Estimated by a model fitted to DFT

At the ML-predicted HSE06 level, Naᵢ–Bi_Si in diamond cubic silicon shows a binding energy (positive if they attract) (Bi_Si(+1) + Na_i(+1) → Bi_Si–Na_i(+2)) of -0.34 eV.

At the ML-predicted HSE06 level, Sb_Si–P_C in 4H-silicon carbide shows a binding energy (positive if they attract) (P_C(+1) + Sb_Si(+1) → P_C–Sb_Si(+2)) of -0.74 eV.

According to ML-estimated HSE06, Ti_In–S_P in zinc-blende indium(III) phosphide in F-43m has a binding energy (positive if they attract) (S_P(+1) + Ti_In(+1) → S_P–Ti_In(+2)) of -0.5 eV.

According to surrogate HSE06, Mn_Ge–Mg_Ge in rutile germanium oxide in P4₂/mnm has a binding energy (positive if they attract) (between neutral defects) of 1.74 eV.

At the ML-estimated HSE06 level, V_O–N_O in monoclinic hafnium dioxide in P2₁/c shows a binding energy (positive if they attract) (N_O(-1) + v_O(-1) → N_O–v_O(-2)) of -0.17 eV.

According to ML-predicted HSE06, Cu_Hf–Cd_Hf in zircon-type hafnium orthosilicate has a binding energy (positive if they attract) (Fermi level at mid-gap) of -1.06 eV.

According to ML-predicted HSE06, Te on O's site next to interstitial Na in alpha-quartz SiO2 in P3221 has a binding energy (positive if they attract) (Te_O(0) + Na_i(+1) → Te_O–Na_i(+1)) of 0.28 eV.

According to ML-estimated HSE06, Cuᵢ–Ta_Zr in baddeleyite (zirconium oxide) has a binding energy (positive if they attract) (Ta_Zr(+1) + Cu_i(+3) → Ta_Zr–Cu_i(+4)) of -0.37 eV.

According to surrogate HSE06, Sn on La's site next to Sn on La's site in hexagonal La2O3 in P-3m1 has a binding energy (positive if they attract) (Sn_La(+1) + Sn_La(+1) → Sn_La–Sn_La(+2)) of 0.22 eV.

According to estimated HSE06, Kᵢ–La_Al in alpha-aluminium oxide in R-3c has a binding energy (positive if they attract) (La_Al(0) + K_i(+1) → La_Al–K_i(+1)) of 0.25 eV.

At the surrogate HSE06 level, Niᵢ–Zn_Ga in alpha-gallium(III) nitride shows a binding energy (positive if they attract) (between neutral defects) of 2.49 eV.

According to surrogate HSE06, V_Si–N_O in sinoite (disilicon dinitride oxide) has a binding energy (positive if they attract) (N_O(-1) + v_Si(-4) → N_O–v_Si(-5)) of -2.09 eV.

According to surrogate HSE06, Znᵢ–Liᵢ in wurtzite zinc(II) oxide has a binding energy (positive if they attract) (Li_i(+1) + Zn_i(+2) → Li_i–Zn_i(+3)) of -0.82 eV.

According to ML-HSE06, Ni_Ge–As_Si in zinc-blende SiGe in F-43m (an ordered alloy) has a binding energy (positive if they attract) (As_Si(+1) + Ni_Ge(-1) → As_Si–Ni_Ge(0)) of 0.75 eV.

At the ML-estimated HSE06 level, Ti_B–K_B in boron nitride (BN) in F-43m shows a binding energy (positive if they attract) (between neutral defects) of 3.6 eV.

According to ML-estimated HSE06, F on O's site next to interstitial C in β-Ga2O3 in C2/m has a binding energy (positive if they attract) (F_O(+1) + C_i(+1) → F_O–C_i(+2)) of -0.4 eV.

At the ML-estimated HSE06 level, Sb_In–Li_In in bixbyite indium sesquioxide in Ia-3 shows a binding energy (positive if they attract) (Li_In(-1) + Sb_In(+2) → Li_In–Sb_In(+1)) of 1.13 eV.

At the ML-estimated HSE06 level, Sr on Zn's site next to interstitial Cu in zinc-blende ZnSe in F-43m shows a binding energy (positive if they attract) (Fermi level at mid-gap) of 0.2 eV.

At the ML-estimated HSE06 level, Niᵢ–La_Ga in zinc-blende gallium(III) arsenide shows a binding energy (positive if they attract) (La_Ga(0) + Ni_i(0) → La_Ga–Ni_i(0)) of 0.19 eV.

According to estimated HSE06, Be on Al's site next to Si on N's site in wurtzite AlN in P63mc has a binding energy (positive if they attract) (Be_Al(-1) + Si_N(+2) → Be_Al–Si_N(+1)) of 2.42 eV.

According to ML-HSE06, Fᵢ–N_O in cuprite dicopper oxide has a binding energy (positive if they attract) (between neutral defects) of 1.26 eV.

At the ML-HSE06 level, Zr_Al–N_O in rhombohedral lanthanum aluminum oxide in R-3c shows a binding energy (positive if they attract) (N_O(+3) + Zr_Al(+1) → N_O–Zr_Al(+4)) of -0.55 eV.

According to ML-HSE06, Mnᵢ–Ga_Sn in tetragonal stannous oxide has a binding energy (positive if they attract) (Fermi level at the conduction band's bottom) of 0.82 eV.

According to estimated HSE06, the complex formed by vanadium in an interstitial position and Nb incorporated on the Mg sublattice in magnesia (MgO) in Fm-3m has a binding energy (positive if they attract) (between neutral defects) of 1.36 eV.